Surrogate-model predictions

Crystal & Space group & Case & Functional & Remark & Transition level above valence band (+3/+2) [eV] \\
\hline
o-hafnium oxide & No. 29 & pair made of interstitial vanadium and F at the O position & surrogate DFT-HSE06 & shallow levels aren't counted & 3.08 \\